Surrogate-model predictions for real and hypothetical materials:

ML-HSE06 predicts that CsRb2TaTe4 in Pnma, no. 62 has a predicted bandgap of 2.2 eV.